- Ge1 O3 Zr1 (C2/c), at T = 300 K: ML-r2SCAN meta-GGA kL (no isotope scattering) 4.2 W/(m·K)
- AgTaO3/BaxSr1−xTiO3 (x = 0.5) heterostructure on a (001) Ba0.5Pb0.5TiO3 substrate: an ML model of a dielectric-dependent hybrid + SOC (remark: this method failed a lab check) band offset VBM(AgTaO3) − VBM(Ba0.5Sr0.5TiO3) 0.21 eV